A fitted model's guesses for materials that may not exist (not calculations):

With ML-HSE06+SOC, we obtain for a Ga0.5Al0.5P/Ga0.3125Al0.6875P heterostructure on Ge(110) (remark: this method failed a lab check) an electron barrier from the first layer into the second of -0.07 eV.

With ML-HSE06+SOC, we obtain for a CdTe0.8125Se0.1875/Mg0.1875Cd0.8125Te heterostructure on CdTe(001) (remark: this method failed a lab check) an electron barrier from the first layer into the second of 0.36 eV.